Estimates for ideal, clean interfaces

{"formula": "FePd(001) deposited on LuS(100)", "xc": "estimated r²SCAN+rVV10", "W_sep [J/m^2]": 2.62}
{"formula": "Fm-3m Co2FeSi(110) on F-43m InSb(110)", "xc": "estimated r²SCAN+rVV10", "remark": "this method failed a lab check: work of separation", "W_sep [J/m^2]": 1.79}
{"formula": "Zr(0001) on V-ended V2AlC(0001) (211 MAX structure)", "xc": "estimated r²SCAN+rVV10", "remark": "this method has passed no lab check, and failed one on pairs that react", "W_sep [J/m^2]": 4.36}
{"formula": "Fm-3m PtSn2(111) on P42/mnm RuO2(101)", "xc": "estimated r²SCAN+rVV10", "W_sep [J/m^2]": 1.27}
{"formula": "Im-3m Ta(110) on I-42d CdGeAs2(110)", "xc": "estimated r²SCAN+rVV10", "remark": "this method failed a lab check: work of separation", "W_sep [J/m^2]": 2.98}
{"formula": "V2AlC(0001) deposited on Cu(100)", "xc": "estimated r²SCAN+rVV10", "W_sep [J/m^2]": 4.42}
{"formula": "R-3m CuRhO2(10-14) on F-43m CdTe(110)", "xc": "estimated r²SCAN+rVV10", "W_sep [J/m^2]": 0.99}
{"formula": "Hf3AlN(001) deposited on SrZnO2(100)", "xc": "estimated r²SCAN+rVV10", "remark": "this method failed a lab check: work of separation", "W_sep [J/m^2]": 2.57}
{"formula": "InTe(111) deposited on GdSb(100)", "xc": "estimated r²SCAN+rVV10", "W_sep [J/m^2]": 0.86}
{"formula": "CuS2(110) deposited on CaNb2O6(100)", "xc": "estimated r²SCAN+rVV10", "remark": "this method failed a lab check: work of separation", "W_sep [J/m^2]": 0.56}
{"formula": "TbAs(100) deposited on Sn(101)", "xc": "estimated r²SCAN+rVV10", "W_sep [J/m^2]": 0.82}
{"formula": "P63/mmc Hf(0001) on P-3m1 Ba5Nb4O15(0001)", "xc": "estimated r²SCAN+rVV10", "remark": "this method failed a lab check: work of separation", "W_sep [J/m^2]": 1.75}
{"formula": "Hf2S(0001) deposited on Tc(0001)", "xc": "estimated r²SCAN+rVV10", "W_sep [J/m^2]": 4.86}
{"formula": "NdZn(111) deposited on Mo(111)", "xc": "estimated r²SCAN+rVV10", "W_sep [J/m^2]": 3.51}
{"formula": "Zn(0001) in contact with VN(110) (rock salt structure)", "xc": "estimated r²SCAN+rVV10", "remark": "this method has passed no lab check, and failed one on pairs that react", "W_sep [J/m^2]": 2.11}
{"formula": "Fm-3m SrO(100) on P-3m1 CaMg2As2(0001)", "xc": "estimated r²SCAN+rVV10", "W_sep [J/m^2]": 1.11}